These calculated values have been blurred a little, so none is exact.

Q: What is the approximate r2SCAN segregation energy (from the interior of GaAs) for Se substituting for As at the Al0.25Ga0.75As/GaAs(001) heterointerface (1.56×10¹⁴ cm⁻²)? A: about -0.02 eV.
Estimated metastable transition level below conduction band (-1/-2) for the (Va_O–Va_O) defect complex in ferroelectric orthorhombic HfO2 (approximate HSE06): about 0.9 eV.
The approximate PBE0 value of the binding energy (positive if they attract) (Ag_Zn(-1) + F_O(+1) → Ag_Zn–F_O(0)) for the (Ag_Zn–F_O) defect complex in wurtzite ZnO is about 0.86 eV.
In this work, the metastable transition level above valence band (+8/+7) for the (C_O–Va_O) defect complex in monoclinic ZrO2 (P2_1/c, #14) (remark: C_O–v_O(+8) is lower with its parts further apart; the host may rearrange around C_O–v_O(+8); C_O–v_O(+8) may not be converged) at the approximate HSE06 level is 2.9 eV.
When VSi2 on GaP(110) (remark: this method failed a lab check: a barrier's change between two contacts on one III–V crystal; this method failed a lab check: a barrier's change between two nitrides or other such compounds on Si or Ge) is treated with approximate r2SCAN with HSE06 band edges, the hole barrier is about 1.26 eV.
